Rough figures, taken from calculations and perturbed at random

Q: What does approximate HSE06 give for the Al–Sc complex (Al_Hf–Sc_Hf) in monoclinic HfO₂ (P2₁/c, #14) (remark: the host may rearrange around Al_Hf–Sc_Hf(0))?
A: The binding energy (positive if they attract) (between neutral defects) is 1.87 eV.

Q: What does approximate HSE06 give for the F–Sn complex (F_O–Sn_Si) in α-quartz SiO₂ (P3₂21, #154)?
A: The binding energy (positive if they attract) (Fermi level at mid-gap) is 0.68 eV.

Q: What does approximate HSE06 give for the Si–O complex (Si_Hf–Oᵢ) in ordered Hf₀.₅Zr₀.₅O₂ (Pc, #7) (atomically ordered alloy)?
A: The binding energy (positive if they attract) (between neutral defects) is 1.36 eV.

Task: estimate the approximate HSE06 result for a carbon divacancy (V_C–V_C) in 4H-SiC.
Answer: binding energy (positive if they attract) (v_C(0) + v_C(0) → v_C–v_C(0)) 1.72 eV

Q: What does approximate HSE06 give for the As–Li complex (As_N–Liᵢ) in hexagonal GaN?
A: The binding energy (positive if they attract) (As_N(+1) + Li_i(+1) → As_N–Li_i(+2)) is -0.38 eV.

Task: estimate the approximate HSE06 result for a Ge-vacancy complex (Ge_Si–V_Si) in diamond cubic Si (remark: the host may rearrange around Ge_Si–v_Si(-2); the host may rearrange around v_Si(-2)).
Answer: binding energy (positive if they attract) (Ge_Si(0) + v_Si(-2) → Ge_Si–v_Si(-2)) 0.66 eV

Q: What does approximate HSE06 give for the B–C complex (B_N–C_N) in h-BN (P6₃/mmc, #194) (remark: B_N(+1) may not be converged)?
A: The binding energy (positive if they attract) (B_N(+1) + C_N(0) → B_N–C_N(+1)) is 1.92 eV.

Task: estimate the approximate HSE06 result for the La–H complex (La_Al–Hᵢ) in α-Al₂O₃ (remark: the host may rearrange around La_Al–H_i(+3)).
Answer: binding energy (positive if they attract) (La_Al(+2) + H_i(+1) → La_Al–H_i(+3)) -0.13 eV